Output of a DFT surrogate for materials that may not exist

IrSn2 on SiGe(001) | ML-DFT (r2SCAN) | specific interfacial energy: 0.74 J m-2
Cr3Ge on GaAs(110) | ML-DFT (r2SCAN) | specific interfacial energy: 1.79 J m-2
NbB on a ZnO(0001̄) substrate | ML-DFT (r2SCAN) | specific interfacial energy: -0.51 J m-2
NiAs on a GaP(100) substrate | ML-DFT (r2SCAN) | specific interfacial energy: 0.93 J m-2
RhGa on an InGaP₂(001) substrate | ML-DFT (r2SCAN) | specific interfacial energy: 0.85 J m-2
TaC on AlGaN2(000-1) | ML-DFT (r2SCAN) | specific interfacial energy: -0.28 J m-2
CaAu₅ on a Ga₂AsP(001) substrate | ML-DFT (r2SCAN) | specific interfacial energy: 0.24 J m-2
VIr₃ on an InGaAs₂(001) substrate | ML-DFT (r2SCAN) | specific interfacial energy: 1.26 J m-2
IrO₂ on a CdZnTe₂(110) substrate | ML-DFT (r2SCAN) | specific interfacial energy: -0.52 J m-2
Zr₃Ir on a Ga₂AsSb(001) substrate | ML-DFT (r2SCAN) | specific interfacial energy: -0.41 J m-2
MnSi on a c-BN(110) substrate | ML-DFT (r2SCAN) | specific interfacial energy: 4.47 J m-2
YCu₂ on a Si(100) substrate, with Zn segregation | ML-DFT (r2SCAN) | specific interfacial energy: -0.23 J m-2